Estimated by a model fitted to DFT

Substitutional Lu on the Hf site and one Mn atom in place of a host Hf atom on neighbouring sites in m-HfO2 was studied in surrogate HSE06, where its stabilization energy of the pair in Lu_Hf(-1) + Mn_Hf(-1) → Lu_Hf–Mn_Hf(-2) equals -0.05 eV. Within ML-estimated HSE06, the first-neighbour pair formed by a single Fe interstitial and one O atom in place of a host C atom in 4H-SiC is found to have a neutral complex dissociation energy of 1.35 eV. A nearest-neighbor pair of H substituting for Si and Au on the Si site in Si-I was studied in estimated HSE06, where its association energy for Au_Si(0) + H_Si(-1) → Au_Si–H_Si(-1) equals 1.22 eV. Within ML-predicted HSE06, In on Al's site next to Si on Al's site in θ-Al2O3 in C2/m (remark: shallow levels aren't counted) is found to have a transition level above valence band (+1/-1) of 5.96 eV. Within ML-estimated HSE06, interstitial I atoms [+1] in AlN in P63mc (wurtzite) is found to have a kinetic barrier to long-range diffusion of 1.6 eV.